Machine-learning estimates, not calculations

ML-estimated r²SCAN+rVV10 gives P21/m TaSe3(001) on Pm-3m TlBr(110) (remark: this method failed a lab check: work of separation) a work of interfacial separation of 0.35 J/m2.
ML-estimated r²SCAN+rVV10 gives Ru₂Si (010)/FeNi (001) a work of interfacial separation of 4.65 J/m2.
ML-estimated r²SCAN+rVV10 gives fcc Co (110)/Sr₃SiO (001) (remark: this method failed a lab check: work of separation) a work of interfacial separation of 1.69 J/m2.
ML-estimated r²SCAN+rVV10 predicts that YRh₂ (111)/IrO₂ (101) has a work of interfacial separation of 4.58 J/m2.
ML-estimated r²SCAN+rVV10 gives Ti₃AlN (100)/CuS₂ (100) a work of interfacial separation of 4.03 J/m2.
ML-estimated r²SCAN+rVV10 predicts that CoAl (110)/AlInN₂ (100) [wurtzite (11-20)] (remark: this method failed a lab check: work of separation) has a work of interfacial separation of 2.2 J/m2.
ML-estimated r²SCAN+rVV10 predicts that ScPt₃ (110)/Cu₂HgGeS₄ (001) (remark: this method failed a lab check: work of separation) has a work of interfacial separation of 1.98 J/m2.
ML-estimated r²SCAN+rVV10 gives NbGa₃ (101)/BaO (100) (remark: this method failed a lab check: work of separation) a work of interfacial separation of 0.97 J/m2.
ML-estimated r²SCAN+rVV10 predicts that Pd₇Se₄ (100)/Na (110) has a work of interfacial separation of 1.62 J/m2.
ML-estimated r²SCAN+rVV10 gives Y₃Ge₅ (011)/AlB2-type YSi₂ (101̄0) a work of interfacial separation of 1.79 J/m2.
ML-estimated r²SCAN+rVV10 predicts that P6/mmm HfB2(0001) on P63mc ZnO(0001)A (remark: this method failed a lab check: work of separation) has a work of interfacial separation of 4.32 J/m2.
ML-estimated r²SCAN+rVV10 predicts that P-6m2 ZrTe(10-11) on Cmcm CaAg(001) has a work of interfacial separation of 1.51 J/m2.
ML-estimated r²SCAN+rVV10 predicts that monoclinic Al₂O₃ (100)/HoNiSb (110) has a work of interfacial separation of 0.67 J/m2.
ML-estimated r²SCAN+rVV10 predicts that Pnma NiSi(111) on Fm-3m KI(100) (remark: this method failed a lab check: work of separation) has a work of interfacial separation of 0.59 J/m2.
ML-estimated r²SCAN+rVV10 gives Fm-3m HfC(100) on I4/mmm TiGa3(112) a work of interfacial separation of 2.14 J/m2.
ML-estimated r²SCAN+rVV10 gives I41/amd Zr9S2(101) on P3121 GaPO4(10-10) (remark: this method failed a lab check: work of separation) a work of interfacial separation of 2.2 J/m2.
ML-estimated r²SCAN+rVV10 predicts that P-31m BaSb2O6(10-11) on P-4m2 HgCdTe2(100) [zincblende (110)] has a work of interfacial separation of 0.37 J/m2.
ML-estimated r²SCAN+rVV10 predicts that AuI (001)/Cu₂HgSiTe₄ (001) has a work of interfacial separation of 0.34 J/m2.
ML-estimated r²SCAN+rVV10 gives P-3m1 TiS2(0001) on Fm-3m Na2S(111) a work of interfacial separation of 0.4 J/m2.
ML-estimated r²SCAN+rVV10 predicts that Ca (100)/rhombohedral LaAlO₃ (011̄2) (remark: this method failed a lab check: work of separation) has a work of interfacial separation of 1.17 J/m2.
ML-estimated r²SCAN+rVV10 gives Fddd TiGe2(111) on Fm-3m Mg2Sn(110) (remark: this method failed a lab check: work of separation) a work of interfacial separation of 1.11 J/m2.
ML-estimated r²SCAN+rVV10 gives BaNb₇O₉ (001)/Mo (100) a work of interfacial separation of 2.41 J/m2.
ML-estimated r²SCAN+rVV10 predicts that Pnnm Pd2B(010) on R-3 La4Ti3O12(01-12) (remark: this method failed a lab check: work of separation) has a work of interfacial separation of 1.32 J/m2.
ML-estimated r²SCAN+rVV10 gives Pnma PtSi(100) on Fm-3m YSb(100) a work of interfacial separation of 1.54 J/m2.